Rough figures, taken from calculations and perturbed at random

When N on C's site next to a vacancy of C in 4H-SiC (P63mc) is calculated with approximate HSE06 hybrid DFT, the Eb ((N_C–v_C)[0] formed from N_C[+1] + v_C[−1], positive = bound) is 1.38 eV.
We ran approximate HSE06 hybrid DFT on an O–F defect pair (O_N–F_i) in GaN (remark: F_i can rearrange into a lower defect) and found that its Eb ((O_N–F_i)[0] formed from O_N[+1] + F_i[−1], positive = bound) is 0.72 eV.
When an Al–Ti defect pair (Al_Hf–Ti_Hf) in monoclinic HfO2 is calculated with approximate HSE06 hybrid DFT, the transition level ε(−1/−2) measured down from the CBM is 1.86 eV.
We ran approximate HSE06 hybrid DFT on a N–Sn defect pair (N_Si–Sn_Si) in Si and found that its transition level ε(0/−1) measured from the VBM is 1.16 eV.
We ran approximate HSE06 hybrid DFT on a C–Sc defect pair (C_O–Sc_Hf) in HfO4Zr (Pc) (alloy in an ordered configuration) and found that its Eb ((C_O–Sc_Hf)[+2] formed from C_O[+3] + Sc_Hf[−1], positive = bound) is 1.14 eV.
When C on O's site next to Hf on Al's site in α-Al2O3 (R-3c) is calculated with approximate HSE06 hybrid DFT (remark: C_O–Hf_Al(+5) may not be converged; C_O–Hf_Al(+4) may not be converged; the host may rearrange around C_O–Hf_Al(+4); the host may rearrange around C_O–Hf_Al(+5)), the transition level ε(+5/+4) measured from the VBM is 1.07 eV.
When a Zr–O defect pair (Zr_Ga–O_i) in monoclinic Ga2O3 is calculated with approximate HSE06 hybrid DFT, the Eb (neutral pair from neutral constituents, positive = bound) is 1.96 eV.
We ran approximate HSE06 hybrid DFT on N on O's site next to a vacancy of O in monoclinic ZrO2 (P21/c) (remark: the host may rearrange around N_O–v_O(+7); N_O–v_O(+7) may not be converged) and found that its Eb ((N_O–v_O)[+7] formed from N_O[+5] + v_O[+2], positive = bound) is -0.68 eV.